Li17V3Si12GeN [P4mm] by ML-r2SCAN meta-GGA -> intraband plasma energy at the r2SCAN level 2.71 eV
Hf10RhN2 [I222] by ML-r2SCAN meta-GGA -> plasma energy 1.88 eV